Task: estimate the ML-r2SCAN+rVV10 result for a-Ge24As33Se43 (remark: a learned potential made the glass).
Answer: density ρ 4.50 g cm⁻³

Q: What does ML-r2SCAN+rVV10 give for a-Ge25As34Se32S9 (remark: a learned potential made the glass)?
A: The density ρ is 4.38 g cm⁻³.

Task: estimate the ML-r2SCAN+rVV10 result for a-(HfO2)0.73(MgO)0.16(TiO2)0.11 (remark: a learned potential made the glass).
Answer: density ρ 8.25 g cm⁻³

Task: estimate the ML-r2SCAN+rVV10 result for a-(HfO2)0.656(SiO2)0.318(P2O5)0.026 (remark: a learned potential made the glass).
Answer: density ρ 6.67 g cm⁻³